At the ML-DFT (r2SCAN) level, tetragonal LiLuTe$_{2}$ in I$\bar{4}$m2, tetragonal shows a shear modulus of 23.4 GPa.